Machine-learning estimates, not calculations

crystal  method  remark  result
NbAu2 (11-20) [P6/mmm] grown on LaGaO3 (100) [Pnma]  surrogate r2SCAN+rVV10  this method failed a lab check: work of separation  work per unit area to separate the interface into two free surfaces 1.5 J/m2
YSi2 (11-20) [P6/mmm] grown on Nb5Si3 (110) [I4/mcm]  surrogate r2SCAN+rVV10  -  work per unit area to separate the interface into two free surfaces 3.3 J/m2
HfIr3 (111) [Pm-3m] grown on Li2Se (111) [Fm-3m]  surrogate r2SCAN+rVV10  this method failed a lab check: work of separation  work per unit area to separate the interface into two free surfaces 1 J/m2
NbSi2 (10-10) [P6_222] grown on HgCdTe2 (100) [P-4m2] [zincblende (110)]  surrogate r2SCAN+rVV10  this method failed a lab check: work of separation  work per unit area to separate the interface into two free surfaces 1.6 J/m2
V (110)/Ta-terminated tungsten carbide-structured TaN (0001) stack  surrogate r2SCAN+rVV10  this method has passed no lab check, and failed one on pairs that react  reversible work per unit area to separate the interface into two free surfaces 5.7 J/m2
Fm-3m Pd(110) on I41/a HfGeO4(001)  surrogate r2SCAN+rVV10  this method failed a lab check: work of separation  work per unit area to separate the interface into two free surfaces 1.1 J/m2
Cu (110) [Fm-3m] grown on NbPd3 (101) [I4/mmm]  surrogate r2SCAN+rVV10  -  work per unit area to separate the interface into two free surfaces 4.4 J/m2
Nb3Te4 (10-10) [P6_3/m] grown on NdGa2 (0001) [P6/mmm]  surrogate r2SCAN+rVV10  -  work per unit area to separate the interface into two free surfaces 1.8 J/m2
AgInS2 (101) [I-42d] grown on Ag2BaSnS4 (100) [I222]  surrogate r2SCAN+rVV10  -  work per unit area to separate the interface into two free surfaces 0.6 J/m2
MoO3 (100) [Pnma] grown on KH (110) [Fm-3m]  surrogate r2SCAN+rVV10  -  work per unit area to separate the interface into two free surfaces 0.8 J/m2
K(110) on O-ended PtCoO2(0001) (delafossite structure)  surrogate r2SCAN+rVV10  this method has passed no lab check, and failed one on pairs that react  reversible work per unit area to separate the interface into two free surfaces 2.7 J/m2
Ta (111) [Im-3m] grown on WSi2 (110) [I4/mmm]  surrogate r2SCAN+rVV10  -  work per unit area to separate the interface into two free surfaces 4.9 J/m2
R-3m NaLuS2(10-14) on Fm-3m K2Te(110)  surrogate r2SCAN+rVV10  -  work per unit area to separate the interface into two free surfaces 0.5 J/m2
Cu2HgSiS4 (110) [Pmn2_1] grown on InBr (010) [Cmcm]  surrogate r2SCAN+rVV10  -  work per unit area to separate the interface into two free surfaces 0.3 J/m2
Al3Sc(111) on NaTaO3(120) (orthorhombic perovskite structure)  surrogate r2SCAN+rVV10  this method failed a lab check: a work of adhesion's change between two substrates  reversible work per unit area to separate the interface into two free surfaces 1.1 J/m2
CuAu (101)/YSi (111) stack  surrogate r2SCAN+rVV10  this method has passed no lab check, and failed one on pairs that react  reversible work per unit area to separate the interface into two free surfaces 2.2 J/m2
P41212 Ti5Si4(001) on R-3m Pt3Te4(0001)  surrogate r2SCAN+rVV10  -  work per unit area to separate the interface into two free surfaces 1.8 J/m2
Pb(111) on Sr2TiO4(001) (K2NiF4 structure)  surrogate r2SCAN+rVV10  this method failed a lab check: a work of adhesion's change between two substrates  reversible work per unit area to separate the interface into two free surfaces 0.5 J/m2
RuB2 (001) [Pmmn] grown on GaPO4 (0001) [P3_121]  surrogate r2SCAN+rVV10  this method failed a lab check: work of separation  work per unit area to separate the interface into two free surfaces 2.3 J/m2
Fe (100) [Im-3m] grown on Ni3Se2 (11-20) [R32]  surrogate r2SCAN+rVV10  -  work per unit area to separate the interface into two free surfaces 3.5 J/m2
NiSi (111) [Pnma] grown on Hf (10-10) [P6_3/mmc]  surrogate r2SCAN+rVV10  -  work per unit area to separate the interface into two free surfaces 4.3 J/m2
YB2 (10-10) [P6/mmm] grown on PdSi (101) [Pnma]  surrogate r2SCAN+rVV10  -  work per unit area to separate the interface into two free surfaces 3.2 J/m2
GaF3 (01-12) [R-3c] grown on SrSb2O6 (10-11) [P-31m]  surrogate r2SCAN+rVV10  -  work per unit area to separate the interface into two free surfaces 1.1 J/m2
Pnma ZrPtGe(001) on R-3m TlErS2(0001)  surrogate r2SCAN+rVV10  this method failed a lab check: work of separation  work per unit area to separate the interface into two free surfaces 1.1 J/m2